Machine-learning estimates, not calculations

TiAl(101) on a B-terminated aluminium diboride-type ScB₂(112̄1) substrate by ML-r²SCAN+rVV10 (remark: this method has passed no lab check, and failed one on pairs that react) => interface separation energy 4.3 J m-2
P-62m TaN(10-10) on Fm-3m RbI(110) by ML-r²SCAN+rVV10 (remark: this method failed a lab check: work of separation) => work of separation per unit area 0.9 J m-2
Ca(111) on a Sr-terminated orthorhombic perovskite-type SrSnO₃(010) substrate by ML-r²SCAN+rVV10 (remark: this method failed a lab check: a work of adhesion's change between two substrates) => interface separation energy 1.2 J m-2
hexagonal MoP(101̄1) deposited on hexagonal YSi₂(101̄0) by ML-r²SCAN+rVV10 => work of separation per unit area 2.7 J m-2
Pmn21 TaIrTe4(001) on R-3m Sb2Te2Se(0001) by ML-r²SCAN+rVV10 (remark: this method failed a lab check: work of separation) => work of separation per unit area 0.3 J m-2
CsCl-type VTc(111) deposited on orthorhombic V₂B₃(111) by ML-r²SCAN+rVV10 => work of separation per unit area 4.4 J m-2
hexagonal Zr(101̄0) deposited on C49 ZrSi₂(001) by ML-r²SCAN+rVV10 => work of separation per unit area 3.4 J m-2
cubic Ca(100) deposited on hexagonal Ru(101̄0) by ML-r²SCAN+rVV10 => work of separation per unit area 2.6 J m-2
tetragonal FeNi(001) deposited on trirutile-type MgTa₂O₆(100) by ML-r²SCAN+rVV10 (remark: this method failed a lab check: work of separation) => work of separation per unit area 1.7 J m-2
cubic LaMg(100) deposited on tetragonal LaOF(100) by ML-r²SCAN+rVV10 (remark: this method failed a lab check: work of separation) => work of separation per unit area 1.3 J m-2
tetragonal InGaP₂(100) [zincblende (110)] deposited on matlockite-type PbBrF(001) by ML-r²SCAN+rVV10 => work of separation per unit area 0.2 J m-2
monoclinic Ta₂Te₃(201̄) deposited on cubic RbI(100) by ML-r²SCAN+rVV10 (remark: this method failed a lab check: work of separation) => work of separation per unit area 0.2 J m-2